Surrogate-model predictions

Crystal  Theory  Remark  Work of separation [J/m²]
Pbcn W2C(101) on Pnnm OsP2(010)  surrogate r2SCAN+rVV10  this method failed a lab check: work of separation  3.4
C2/m TaAs2(20-1) on R-3m CuInO2(01-12)  surrogate r2SCAN+rVV10  this method failed a lab check: work of separation  1.1